InNaP2Se6 [P-31c]
functional: ML-r2SCAN+rVV10
remark: without LO-TO splitting
highest phonon wavenumber at q = 0 (without LO–TO splitting): 472 cm⁻¹

Pb2YLiBrF7 [C2/c]
functional: ML-r²SCAN
remark: without LO-TO splitting
highest phonon wavenumber at q = 0 (without LO–TO splitting): 479 cm⁻¹

CrRuIrGa [F-43m]
functional: ML-r²SCAN
remark: without LO-TO splitting
highest phonon wavenumber at q = 0 (without LO–TO splitting): 256 cm⁻¹

Sr5Ta4O15 [P-3c1]
functional: ML-r2SCANh
remark: without LO-TO splitting
highest phonon wavenumber at q = 0 (without LO–TO splitting): 894 cm⁻¹

NbSeOF7 [Pnma]
functional: ML-r2SCAN+rVV10
remark: without LO-TO splitting
highest phonon wavenumber at q = 0 (without LO–TO splitting): 1062 cm⁻¹

Co3Pa3Sb4 [I-43d]
functional: ML-HSEsol
remark: without LO-TO splitting
highest phonon wavenumber at q = 0 (without LO–TO splitting): 235 cm⁻¹

Na2MnP2O7 (disodium manganese diphosphate) [C2/m]
functional: ML-r2SCAN+U
remark: without LO-TO splitting
highest phonon wavenumber at q = 0 (without LO–TO splitting): 1194 cm⁻¹

Li3AlH2P2O9 [C2/m]
functional: ML-r²SCAN
remark: without LO-TO splitting
highest phonon wavenumber at q = 0 (without LO–TO splitting): 3368 cm⁻¹

Sr3In11 [Immm]
functional: ML-r²SCAN
remark: without LO-TO splitting
highest phonon wavenumber at q = 0 (without LO–TO splitting): 158 cm⁻¹

Ca3PdO6 [R-3]
functional: ML-r²SCAN
remark: without LO-TO splitting
highest phonon wavenumber at q = 0 (without LO–TO splitting): 624 cm⁻¹

BaICl (barium chloride iodide) [Pnma]
functional: ML-r2SCAN+rVV10
remark: without LO-TO splitting
highest phonon wavenumber at q = 0 (without LO–TO splitting): 172 cm⁻¹

AlCu2BSe4 [I-4]
functional: ML-r²SCAN
remark: without LO-TO splitting
highest phonon wavenumber at q = 0 (without LO–TO splitting): 532 cm⁻¹

V3SeF7 [C2/c]
functional: ML-r2SCAN+U
remark: without LO-TO splitting
highest phonon wavenumber at q = 0 (without LO–TO splitting): 558 cm⁻¹

Fe3Ca2SrTe3Se3 [P1]
functional: ML-r²SCAN
remark: without LO-TO splitting
highest phonon wavenumber at q = 0 (without LO–TO splitting): 252 cm⁻¹

NaAcS2O8 [P-1]
functional: ML-r²SCAN
remark: without LO-TO splitting
highest phonon wavenumber at q = 0 (without LO–TO splitting): 1208 cm⁻¹

Sr3La3V2Fe4Sn6 [P4mm]
functional: ML-r²SCAN
remark: without LO-TO splitting
highest phonon wavenumber at q = 0 (without LO–TO splitting): 239 cm⁻¹